Rough figures, taken from calculations and perturbed at random

With approximate HSE06, we obtain for the nearest-neighbour pair of an extra H atom between lattice sites and substitutional F on the O site in tetragonal SrTiO3 (I4/mcm) (remark: sensitive to the host's soft mode; the perfect host can distort, which the reference lacks) a E_B (neutral) of -0.12 eV.